Machine-learning estimates, not calculations

[ML-r2SCAN+rVV10] cubic YH2 (111) covered by hexagonal Cd (0001): W_sep = 1.2 J/m2
[ML-r2SCAN+rVV10] cubic ThN (111) covered by Cu3Au-type HfIr3 (111): W_sep = 4.4 J/m2
[ML-r2SCAN+rVV10] cubic LaRh2 (110) covered by B2 NdZn (110): W_sep = 3.1 J/m2
[ML-r2SCAN+rVV10] cubic InP (100) covered by sulvanite-type Cu3TaTe4 (100): W_sep = 1 J/m2
[ML-r2SCAN+rVV10] wolframite-type InNbO4 (110) covered by hexagonal NbN (10-10) (remark: this method failed a lab check: work of separation): W_sep = 1.3 J/m2
[ML-r2SCAN+rVV10] hexagonal Nb2GaC (0001) covered by orthorhombic Cu3Ge (100): W_sep = 4.2 J/m2
[ML-r2SCAN+rVV10] TiO2 (101) (I41/amd) covered by M-LiTa3O8 (110): W_sep = 0.4 J/m2
[ML-r2SCAN+rVV10] B3 AlSb (100) covered by cubic ZnTe (110): W_sep = 0.7 J/m2
[ML-r2SCAN+rVV10] cubic HoTl (100) covered by tetragonal HfH2 (112): W_sep = 2.3 J/m2
[ML-r2SCAN+rVV10] Fdd2 Au2O3(010) on Pnma GeSe(100): W_sep = 1.7 J/m2
[ML-r2SCAN+rVV10] cubic AlAs (110) covered by monoclinic Gd3BiO3 (100): W_sep = 1.4 J/m2
[ML-r2SCAN+rVV10] hexagonal Hf (10-10) covered by trigonal Ta2C (01-11): W_sep = 4.2 J/m2
[ML-r2SCAN+rVV10] hexagonal Si3N4 (11-20) covered by bct In (101) (remark: this method failed a lab check: work of separation): W_sep = 2 J/m2
[ML-r2SCAN+rVV10] Ir (111)/Ta-terminated TaN (10−12) (tungsten carbide type) interface (remark: this method has passed no lab check, and failed one on pairs that react): W_sep = 5.5 J/m2
[ML-r2SCAN+rVV10] cubic BeS (110) covered by ζ-Fe2N-type V2C (010) (remark: this method failed a lab check: work of separation): W_sep = 2.4 J/m2
[ML-r2SCAN+rVV10] cubic Ge (111) covered by hexagonal Nb5N6 (0001) (remark: this method failed a lab check: work of separation): W_sep = 2.2 J/m2